Machine-learning estimates for known or invented materials

ML-r2SCAN+U run on Y15ScMo16O48 (Cm) finished: effective mass of a hole (m*_h) = 8.4 m_e
ML-r2SCAN+U+rVV10 run on cubic Na4FeBr6H (F-43m, No. 216) finished: effective mass of a hole (m*_h) = 5.5 m_e
ML-r2SCAN+rVV10 run on BaLuCuS3 (C2/c) finished: effective mass of a hole (m*_h) = 1.01 m_e
ML-r²SCAN run on trigonal Ba3SrCaPbO6 (P-3m1, No. 164) finished: effective mass of a hole (m*_h) = 1.57 m_e